Every entry in this file is a machine-learned estimate of what the listed functional would return, not a calculated or measured result. Some random noise has been added.

Our ML-DFT-HSE06 estimate of the association energy (neutral pair from neutral constituents, > 0 is attractive) for Se on N's site next to interstitial Pd in BN (F-43m) is about 0.4 eV.
The ML-DFT-HSE06 result for the binding energy (neutral pair from neutral constituents, energy cost of separating the pair) of a complex of interstitial vanadium and a silicon atom occupying an oxygen lattice site in α-SnO is 0.6 eV.
For the binding energy of the complex for neutral defects (positive if bound) of a vacancy of W next to interstitial Pd in 2H-WS2 (P63/mmc), ML-DFT-HSE06 yields about 3.2 eV.
The predicted binding energy Eb (neutral pair from neutral constituents, energy released on pairing) for a nearest-neighbor V_{Ga}–Nb_{i} pair in zinc-blende gallium monoarsenide, using ML-DFT-HSE06, is about 4.4 eV.
When the Mo_Ga–Pt_i complex in CuAu-I ordered InGaAs2 (alloy in an ordered configuration) is treated with ML-DFT-HSE06, the E_bind (energy cost of separating the pair) for neutral pair from neutral constituents is about 1.3 eV.
The table lists the ML-DFT-HSE06 pair binding energy (positive means attraction) for neutral defects for Zn on Mo's site next to interstitial Pd in 2H-MoS2 (P63/mmc) as 1.3 eV.
